ML-DFT-r2SCAN predicts that Mg4Ru5P2 (space group Pbam) has a volumetric mass density of 6.77 g/cm³.